Within ML-r2SCAN+rVV10 with HSE06 band edges, a Ra vacancy defect in CaRaTe<sub>2</sub> (I4<sub>1</sub>/a) (remark: further charges may be stable) is found to have a charge-state transition level (0/-1) referenced to the VBM of 0.53 eV.